Estimates, from a fitted model

# ML-estimated fundamental gap [eV]; ML-estimated formation enthalpy [eV/atom]; ML-estimated highest phonon frequency [cm⁻¹]
GaP3Se9, 2.0 -0.25 477
ZnW0.32Mo0.68O4, 3.5 -1.99 942
Cu2Mg3Se4, 2.5 -1.02 304
NbCu3Se0.37S3.63, 2.5 -0.70 435
CsCuPbS3, 1.0 -0.65 367
Mg3CdS0.16Te3.84, 2.7 -0.93 288
K3Se18Ta5Zr2, 0.9 -1.07 286
Cu2Se4TiTl2, 1.3 -0.63 320